Task: estimate the ML-HSE06 + SOC result for Al0.9375Ga0.0625Sb/Al0.0625Ga0.9375Sb on InAs0.4375P0.5625(110) (remark: this method failed a lab check).
Answer: VBO (Al0.9375Ga0.0625Sb − Al0.0625Ga0.9375Sb) -0.37 eV

Task: estimate the ML-HSE06 + SOC result for AlAs0.75P0.25/Al0.8125Ga0.1875As0.125P0.875 on GaAs(001) (remark: this method failed a lab check).
Answer: VBO (AlAs0.75P0.25 − Al0.8125Ga0.1875As0.125P0.875) 0.09 eV

Task: estimate the ML-HSE06 + SOC result for the Cd0.5Zn0.5Se/Al0.5625Ga0.4375P0.375Sb0.625 heterojunction, coherently strained to (110)-oriented InP (remark: this method failed a lab check).
Answer: VBO (Zn0.5Cd0.5Se − Al0.5625Ga0.4375P0.375Sb0.625) -1.16 eV

Task: estimate the ML-HSE06 + SOC result for the Ga0.6875In0.3125Sb/Mg0.125Zn0.875Te heterojunction, coherently strained to (001)-oriented GaSb (remark: this method failed a lab check).
Answer: VBO (In0.3125Ga0.6875Sb − Zn0.875Mg0.125Te) 0.92 eV

Q: What does ML-HSE06 + SOC give for InAs/In0.25Al0.75Sb on GaAs(110) (remark: this method failed a lab check)?
A: The VBO (InAs − In0.25Al0.75Sb) is -0.55 eV.

Q: What does ML-HSE06 + SOC give for the InAs/Ga0.8125Al0.1875Sb heterojunction, coherently strained to (110)-oriented GaSb (remark: this method failed a lab check)?
A: The VBO (InAs − Al0.1875Ga0.8125Sb) is -0.53 eV.

Task: estimate the ML-HSE06 + SOC result for In0.875Ga0.125Sb/In0.625Al0.375As on InSb(001) (remark: this method failed a lab check).
Answer: VBO (In0.875Ga0.125Sb − In0.625Al0.375As) 0.25 eV

Task: estimate the ML-HSE06 + SOC result for GaAs0.3125P0.6875/AlAs0.9375P0.0625 on AlAs(001) (remark: this method failed a lab check).
Answer: VBO (GaAs0.3125P0.6875 − AlAs0.9375P0.0625) 0.44 eV